Estimates from a network trained on simulations for known or invented materials (not calculations):

Q: What does ML-r2SCAN+rVV10 give for the Sb(0001)/Ti2N(101) interface (remark: this method failed a lab check)?
A: The ideal work of separation is 1.9 J m-2.